# ML estimates for materials that may not exist (not simulated directly)

[ML-r2SCAN+rVV10 with HSE06 band edges] Pnnm FeP2(001) on C2/c Nb2O5(100), fit 2: barrier height for holes going from FeP₂ to Nb₂O₅ = 2.79 eV
[ML-HSE06 hybrid DFT] LiSiSe₂ [P2/m], (001) facet, from the bulk band edges: ionization potential = 4.91 eV
[ML-r2SCAN meta-GGA] CaAg₅SbSe₆ [P3̄1c]: bulk modulus B = 54 GPa
[ML-r2SCAN+rVV10 with HSE06 band edges] ZnF₂ (110) on top of As₂O₅ (100): barrier height for holes going from ZnF₂ to As₂O₅ = -0.36 eV
[ML-r2SCAN meta-GGA] K₂Ta₃S₆ [P6₃/mcm]: rigidity modulus = 36.5 GPa
[ML-RPBE] ErAu₄Ru₂ [I4/mmm], (001) facet: H adsorption energy (RPBE) = 0.21 eV
[ML-r2SCAN meta-GGA] KNpO₃ [Pm3̄m]: hole effective mass m_h* = 2.33 m_0
[ML-r2SCAN with hybrid band edges] amorphous Ta₀.₇La₀.₃O₁.₃₄N₀.₅₇ gate dielectric on GaN (remark: a learned potential made the glass; this method failed a lab check): barrier height for electrons going from GaN to Ta₀.₇La₀.₃O₁.₃₄N₀.₅₇ = 0.88 eV
[ML-r2SCAN+rVV10 with HSE06 band edges] CoPt (001) on a Si (100) substrate (remark: this method failed a lab check): n-type Schottky barrier height = 0.62 eV
[ML-r2SCAN with HSE06's shift] Zr₀.₄₅Ge₀.₃₃Bi₀.₂₂O₁.₈₉ glass (remark: a learned potential made the glass; this method failed a lab check): estimated Tauc optical gap = 4.38 eV
[ML-r2SCAN+U+rVV10] La₆NbMoO₁₂ [P2₁2₁2₁]: bulk modulus B = 127 GPa
[ML-r2SCAN meta-GGA] Zr₃TaSi₅ [Fmmm]: bare plasma frequency ω_pl = 3.23 eV